Properties predicted by machine learning for possibly hypothetical materials

ML-DFT-r2SCAN predicts that Y2C deposited on AlGaN2(000-1) has an interface energy of -0.9 J/m².

ML-DFT-r2SCAN gives Ta2Ni deposited on O-terminated diamond(001) an interface energy of -3.6 J/m².

ML-DFT-r2SCAN predicts that Ti3Pt5 deposited on GaN(000-1) has an interface energy of 1.5 J/m².

ML-DFT-r2SCAN predicts that Ti3Ga deposited on 3C-SiC(110) has an interface energy of 1.1 J/m².